A fitted model's guesses for known or invented materials (not calculations)

Calculations on amorphous Ge-Mg-O-N (cation ratio Ge:Mg = 57:43, N/(N+O) = 0.11) with ML-DFT-HSE06 (remark: a learned potential made the glass) yield an estimated gap with tail states of 3.96 eV.
Calculations on amorphous Si52Al42Ti6 oxide with ML-DFT-r2SCAN (remark: a learned potential made the glass) yield an estimated gap with tail states of 3.25 eV.
Calculations on amorphous Si74Ti26 oxynitride with 22% N with ML-DFT-HSE06 (remark: a learned potential made the glass) yield an estimated gap with tail states of 3.21 eV.
Calculations on amorphous Si13Ge12Te75 with ML-DFT-HSE06 (remark: a learned potential made the glass) yield an estimated gap without tail states of 1.39 eV.
Calculations on amorphous P–Te (73 at.% P and 27 at.% Te) with ML-r2SCAN+D3 (remark: a learned potential made the glass) yield an estimated gap without tail states of 1.10 eV.
With ML-DFT-HSE06, we obtain for amorphous SiTiLaMgOx (Si:Ti:La:Mg = 68:17:7:8) (remark: a learned potential made the glass) an estimated gap with tail states of 4.63 eV.
With ML-DFT-HSE06, we obtain for amorphous Ge–As–Se (19 at.% Ge, 41 at.% As and 40 at.% Se) (remark: a learned potential made the glass) an estimated gap without tail states of 1.91 eV.
With ML-r2SCAN+D3, we obtain for amorphous Si–Sb–Se (26 at.% Si, 54 at.% Sb and 20 at.% Se) (remark: a learned potential made the glass) an estimated gap without tail states of 1.14 eV.
Calculations on amorphous Sc72Sb28 oxynitride with 9% N with ML-DFT-HSE06 (remark: a learned potential made the glass) yield an estimated gap with tail states of 3.79 eV.
Calculations on amorphous TaGaMgOx (Ta:Ga:Mg = 56:22:22) with ML-DFT-r2SCAN (remark: a learned potential made the glass) yield an estimated gap with tail states of 3.76 eV.
Calculations on amorphous La-Si-Al-O-N (cation ratio La:Si:Al = 50:39:11, N/(N+O) = 0.37) with ML-DFT-r2SCAN (remark: a learned potential made the glass) yield an estimated gap with tail states of 3.00 eV.
With ML-DFT-HSE06, we obtain for amorphous Si-Y-Ta-O-N (cation ratio Si:Y:Ta = 60:20:20, N/(N+O) = 0.3) (remark: a learned potential made the glass) an estimated gap with tail states of 3.80 eV.
With ML-DFT-r2SCAN, we obtain for amorphous Al56Ta44 oxide (remark: a learned potential made the glass) an estimated gap with tail states of 3.80 eV.
Calculations on amorphous Ge–Sb–Te–Se (18 at.% Ge, 4 at.% Sb, 72 at.% Te and 6 at.% Se) with ML-r2SCAN+D3 (remark: a learned potential made the glass) yield an estimated gap without tail states of 0.97 eV.
With ML-DFT-HSE06, we obtain for amorphous Al-Si-La-O-N (cation ratio Al:Si:La = 53:42:5, N/(N+O) = 0.13) (remark: a learned potential made the glass) an estimated gap with tail states of 4.67 eV.
With ML-r2SCAN+D3, we obtain for amorphous Ga–Ge–Te (8 at.% Ga, 34 at.% Ge and 58 at.% Te) (remark: a learned potential made the glass) an estimated gap without tail states of 0.96 eV.
With ML-DFT-r2SCAN, we obtain for amorphous Si-Ti-O-N (cation ratio Si:Ti = 92:8, N/(N+O) = 0.23) (remark: a learned potential made the glass) an estimated gap with tail states of 2.25 eV.
Calculations on amorphous Si-Y-Ti-O-N (cation ratio Si:Y:Ti = 51:44:5, N/(N+O) = 0.12) with ML-DFT-r2SCAN (remark: a learned potential made the glass) yield an estimated gap with tail states of 3.06 eV.
With ML-r2SCAN+D3, we obtain for amorphous Ge–Se (22 at.% Ge and 78 at.% Se) (remark: a learned potential made the glass) an estimated gap without tail states of 1.77 eV.
With ML-r2SCAN+D3, we obtain for amorphous Ga15S18Si14Se53 (remark: a learned potential made the glass) an estimated gap without tail states of 1.94 eV.
With ML-DFT-r2SCAN, we obtain for amorphous AlTaSiOx (Al:Ta:Si = 49:42:9) (remark: a learned potential made the glass) an estimated gap with tail states of 3.79 eV.
With ML-DFT-HSE06, we obtain for amorphous Ta-Si-Y-Sc-O-N (cation ratio Ta:Si:Y:Sc = 45:35:15:5, N/(N+O) = 0.36) (remark: a learned potential made the glass) an estimated gap with tail states of 3.51 eV.
With ML-DFT-r2SCAN, we obtain for amorphous Al53Si31La16 oxynitride with 10% N (remark: a learned potential made the glass) an estimated gap with tail states of 3.60 eV.
Calculations on amorphous Si62Al27La11 oxide with ML-DFT-r2SCAN (remark: a learned potential made the glass) yield an estimated gap with tail states of 4.34 eV.